# Learned estimates of DFT results for real and hypothetical materials

With ML-r2SCAN+rVV10 with HSE06 band edges, we obtain for cubic YPt2(110)/tetragonal terbium oxytelluride (102) (remark: this method failed a lab check; 4f levels left out) an n-type Schottky barrier height of 0.62 eV.
With ML-r2SCAN+rVV10, we obtain for tetragonal CsAgO(110) grown on trigonal gallium phosphate (0001) (remark: this method failed a lab check) an interface separation energy of 1.51 J/m².